cubic HfIr3(100) on a P2Te3(100) (Pnma) substrate, lattice match 2 / ML-r2SCAN+rVV10 with HSE06 band edges (remark: this method failed a lab check) / electron barrier: 0.44 eV